Surrogate-model predictions

estimated r²SCAN+rVV10 predicts that orthorhombic Pt3Ge2 (100)/monoclinic PbTi3O7 (101) (remark: this method failed a lab check: work of separation) has a work of separation of 0.83 J/m².

estimated r²SCAN+rVV10 predicts that the LaAlO3 (11−20) (rhombohedral perovskite type)–Re (0001) interface (remark: this method failed a lab check: a work of adhesion's change between two substrates) has a work of separation of 1.48 J/m².